Values estimated by a neural network for real and hypothetical materials (not simulated directly):

According to an ML model of a dielectric-dependent hybrid + SOC, the YLu₀.₇₅Al₀.₂₅O₃/CaSnO₃ heterojunction on a (001) SmScO₃ substrate (remark: this method failed a lab check) has an electron barrier from the first layer into the second of -2.8 eV.

According to ML-r2SCAN+rVV10 with HSE06 band edges, a Sn(100)/baddeleyite-structured ZrO₂(111) stack has an electron barrier of 1.2 eV.

According to ML-DFT (r2SCAN), Fe and Ca on each other's sites in CaFeN3 (Cmcm) (charge: 0) has an energy to exchange two nearby atoms of 4.0 eV.

At the ML-r2SCAN with HSE06 band edges level, HfSn in contact with H-terminated diamond(110) (remark: this method failed a lab check) shows an electron barrier of 4.9 eV.

According to ML-DFT (r2SCAN), CaB4 (Pnma) (remark: without LO-TO splitting) has a top optical phonon of 1181 cm-1.

According to ML-hybrid DFT (HSE06), Cs4LaCeP5Se5 (P-1) has an estimated band gap of 1.7 eV.

According to an ML model of the study of adsorption in HSE06 (starting from r2SCAN's structures), the (010) surface plane of Na₄P₂O₇ (P1̄) has an adsorption energy of H2O by HSE06 of -0.7 eV.

According to ML-DFT (r2SCAN), LiLuNiSn (I-43m) has an electronic permittivity of 23.

According to ML-HSE06 + SOC, the AlP/In₀.₈₁₂₅Al₀.₁₈₇₅As₀.₆₈₇₅P₀.₃₁₂₅ heterojunction on a (110) Al₀.₁₂₅Ga₀.₈₇₅Sb substrate (remark: this method failed a lab check) has a hole barrier from the first layer into the second of -0.3 eV.

According to ML-DFT (r2SCAN), Pd₂Si in contact with Ga₂AsSb(110) has an interface energy of 0.7 J/m².

At the ML-r2SCAN+rVV10 level, amorphous HfAlPOx (Hf:Al:P = 67:19:14) (remark: a learned potential made the glass) shows a Young's modulus of 129 GPa.

According to ML-r2SCAN+rVV10, amorphous Hf–As–Sb–Te (16 at.% Hf, 21 at.% As, 40 at.% Sb and 23 at.% Te) (remark: a learned potential made the glass) has a density of 6.8 g/cm³.

According to ML-r2SCAN+rVV10, amorphous silicon aluminum phosphorus oxide (Al/(Si+Al+P) = 0.16, P/(Si+Al+P) = 0.07) (remark: a learned potential made the glass) has a density of 2.3 g/cm³.

According to ML-r2SCAN+rVV10 with HSE06 band edges, tin-site erbium in SnTe (Pnma) (optimal growth conditions for forming the defect) (remark: further charges may be stable) has a formation energy with Fermi level in mid gap of 0.8 eV.

According to ML-GW (G0W0 from r2SCAN), Ba2YTaO6 (Fm-3m) has an estimated band gap of 5.6 eV.

According to ML-DFT (r2SCAN), YIrSn (P6̄2m) has a phonon-limited resistivity at 300 K of 56 μΩ cm.

According to ML-r2SCAN+rVV10, LaAgSeS (R3̄m) has a hole mass of 1.8 m_e.

At the ML-DFT (r2SCAN) level, the Ni host with Be solute at T = 900 K shows a free energy of segregation to grain boundaries of -0.4 eV.

According to an ML model of a dielectric-dependent hybrid + SOC, the AgNbO₃/AgNb₀.₅Ta₀.₅O₃ heterojunction on a (001) SrTiO₃ substrate (remark: this method failed a lab check) has an electron barrier from the first layer into the second of 0.3 eV.

According to ML-DFT (r2SCAN), the (001) surface plane of Ag₂MgHfO₄ (P2/m) has an ionization energy of 4.6 eV.

According to ML-r2SCAN+rVV10, Rb₅Ag₄Te₄ (C2/m) has a shear modulus of 10 GPa.

At the ML-r2SCAN+D3 level, amorphous Ge–As–Se (31 at.% Ge, 5 at.% As and 64 at.% Se) (remark: a learned potential made the glass) shows an estimated gap without tail states of 1.6 eV.

According to ML-r2SCAN+rVV10, a dilute Rh solute in P (Cmce) has a heat of solution from its element of 0.2 eV.

At the ML-r2SCAN+rVV10 with HSE06 band edges level, I4/mmm Ca₄As₂O(001) with a P2₁/m NbSe₃(001) overlayer (remark: this method failed a lab check) shows an electron barrier of 1.5 eV.

At the ML-r2SCAN, quasi-harmonic to first order level, CsPrSc₄Zr₂N₈ (P1̄) shows a mean linear thermal expansion at 300 K by r2SCAN of 10 10⁻⁶/K.

At the ML-r2SCAN+rVV10 level, a neutral selenium vacancy in Ba₉Zn₂Se₉ (I4/mmm) (Se-rich limit) shows a defect formation energy of 4.6 eV.

At the ML-DFT (PBEsol) level, La₃FeHf₅Se₃S₁₀ (C2/m) shows a bulk modulus of 71 GPa.

At the ML model of a dielectric-dependent hybrid + SOC level, the PbTiO₃/BaTiO₃ heterojunction on a (001) CaSnO₃ substrate (remark: this method failed a lab check) shows an electron barrier from the first layer into the second of -0.1 eV.

According to ML-DFT (r2SCAN), Pd₈Ga₂B (C2/m) has an estimated band gap of 0.0 eV.

At the ML-HSE06, on the structure from r2SCANh level, LaCrS4 (P21/c) shows an electronic permittivity in HSE06 of 7.7.

At the ML-DFT (r2SCAN) level, the (102) surface of Ba4MnAl2S6F4 (Pm) (from the bulk band edges) shows an ionization energy of 4.6 eV.

At the ML-hybrid DFT (HSE06) level, AgCu5F12 (P-1) shows an estimated band gap of 2.8 eV.